| Formula | Symmetry | Functional | Debye temperature [K] |
|---|---|---|---|
| ordered Hf<sub>0.5</sub>Zr<sub>0.5</sub>Ru<sub>3</sub> | P4/mmm | ML-DFT-r2SCAN | 401 |